Pb₀.₅Ba₀.₅HfO₃/PbTi₀.₅Hf₀.₅O₃ (substrate: BaHf₀.₂₅Ti₀.₇₅O₃(001)) / an ML model of a dielectric-dependent hybrid+SOC (remark: this method failed a lab check) / electron barrier from the first layer into the second: -0.5 eV
Au(001) in contact with ZrC(110) / ML-r²SCAN+rVV10 (remark: this method failed a lab check) / work of separation: 3.0 J/m²
DyBe₂Ni₆ (#191) / ML-r²SCAN (remark: 4f levels left out) / predicted band gap: 0.0 eV
MnAl₃ (#187) / ML-r²SCAN / formation energy: -0.2 eV per atom
monolayer WS2 on Y(0001) / ML-r²SCAN+rVV10 / unrelaxed work of separation: 1.8 J/m²
Er₃Pu₃CuTe₃I₁₉ (#166) / ML-r²SCAN+rVV10 / hole mass: 6 m_e
orthorhombic LaYO₃(100) deposited on hexagonal MoSe₂(0001) / ML-r²SCAN+rVV10 with HSE06 band edges / valence offset (film less substrate): -1.2 eV
Ge₂W₃Se₇S₃ (#164) / ML-r²SCAN / electronic permittivity: 11